Estimates for ideal, clean interfaces

Task: estimate the estimated r2SCAN+rVV10 result for a Ce(111) coating on SnO$_2$(110) (remark: this method failed a lab check: a work of adhesion's change between two substrates).
Answer: work of separation 3.18 J/m^2

Q: What does estimated r2SCAN+rVV10 give for Rh(111) on WSi2(110) (molybdenum disilicide structure) (remark: this method has passed no lab check, and failed one on pairs that react)?
A: The work of separation is 4.92 J/m^2.

Q: What does estimated r2SCAN+rVV10 give for an Er(10$\bar{1}$0) [P6$_3$/mmc]/YZn(111) [Pm$\bar{3}$m] junction?
A: The work of separation is 2.5 J/m^2.

Q: What does estimated r2SCAN+rVV10 give for a VN(100) [Fm$\bar{3}$m]/Ba$_2$CaWO$_6$(110) [I4/m] junction (remark: this method failed a lab check: work of separation)?
A: The work of separation is 2.08 J/m^2.

Task: estimate the estimated r2SCAN+rVV10 result for a CoSn(20$\bar{2}$1) [P6/mmm]/Hf(10$\bar{1}$0) [P6$_3$/mmc] junction.
Answer: work of separation 3.6 J/m^2

Q: What does estimated r2SCAN+rVV10 give for a NbAs(001) [I4$_1$md]/WO$_3$(001) [P4/nmm] junction (remark: this method failed a lab check: work of separation)?
A: The work of separation is 2.08 J/m^2.

Task: estimate the estimated r2SCAN+rVV10 result for an Au(111) coating on CaWO$_4$(001) (remark: this method failed a lab check: a work of adhesion's change between two substrates).
Answer: work of separation 0.43 J/m^2

Task: estimate the estimated r2SCAN+rVV10 result for a Nb(110) coating on quartz-structured GeO$_2$(0001) (remark: this method failed a lab check: a work of adhesion's change between two substrates).
Answer: work of separation 2.06 J/m^2

Q: What does estimated r2SCAN+rVV10 give for P42/n Nb3Si(100) on P63/mmc Zr(10-10)?
A: The work of separation is 4.17 J/m^2.

Q: What does estimated r2SCAN+rVV10 give for a NaInS$_2$(10$\bar{1}$4) [R$\bar{3}$m]/Sm$_2$O$_2$Se(01$\bar{1}$1) [P$\bar{3}$m1] junction?
A: The work of separation is 0.71 J/m^2.

Task: estimate the estimated r2SCAN+rVV10 result for P63/mmc Ti2GaC(0001) on Cmcm BaPd(010).
Answer: work of separation 2.05 J/m^2

Task: estimate the estimated r2SCAN+rVV10 result for a HoHg(110) [Pm$\bar{3}$m]/K$_2$MgH$_4$(001) [I4/mmm] junction (remark: this method failed a lab check: work of separation).
Answer: work of separation 0.61 J/m^2